Estimates for ideal, clean interfaces

[ML-estimated r²SCAN+rVV10] Ga(010) on NiSi(111) (MnP structure) (remark: this method has passed no lab check, and failed one on pairs that react): interfacial work of separation = 2.4 J/m^2
[ML-estimated r²SCAN+rVV10] Ca(001)/BeO(10−10) (wurtzite type) (remark: this method failed a lab check: a work of adhesion's change between two substrates): interfacial work of separation = 0.5 J/m^2
[ML-estimated r²SCAN+rVV10] Fm-3m PtSn2(110) on R-3c LaAlO3(11-20) (remark: this method failed a lab check: work of separation): interfacial work of separation = 0.7 J/m^2
[ML-estimated r²SCAN+rVV10] I4/mmm TiH2(101) on I4/mcm CoSn2(110): interfacial work of separation = 1.5 J/m^2
[ML-estimated r²SCAN+rVV10] P63/mmc Co(10-10) on Cmcm YSi(010): interfacial work of separation = 3.3 J/m^2
[ML-estimated r²SCAN+rVV10] ZrSiO₄(110) on Te(10-10): interfacial work of separation = 0.3 J/m^2
[ML-estimated r²SCAN+rVV10] Ta₂B(001) on ThRh₃(100): interfacial work of separation = 6.5 J/m^2
[ML-estimated r²SCAN+rVV10] AlP(110) on HfSe₃(001): interfacial work of separation = 0.4 J/m^2